crystal, symmetry, method, max. piezo charge constant d (shear mode) [pC/N]
Cr3Nb2WO12, I41md, ML-r2SCAN+U and HSE06, 6.7
Li2BeGeTe4, P212121, ML-r2SCAN+rVV10 and r2SCAN, 4.8
KAlTeSe, I212121, ML-r2SCAN+rVV10 and r2SCAN, 22.1
Ag2HgGeSeS3, Cm, ML-r2SCAN meta-GGA, 27.1